ML-r²SCAN predicts that Ni3O (#20) has an orientation-averaged linear expansion coefficient α(300 K) of 11 ×10⁻⁶ K⁻¹. ML-r2SCAN+rVV10 predicts that non-crystalline Sc–Te–Se (27 at.% Sc, 28 at.% Te and 45 at.% Se) (remark: a learned potential made the glass) has a formation energy per atom (E_form) of -0.9 eV atom⁻¹. ML-r2SCAN+rVV10 gives 1L-h-BN supported on cadmium(10-10) an unrelaxed work of separation W_sep of 0.3 J m⁻². ML-r²SCAN gives RaSe2 (#15) an isotopically pure average lattice thermal conductivity at room temperature (r2SCAN, BTE) of 1.4 W m-1 K-1.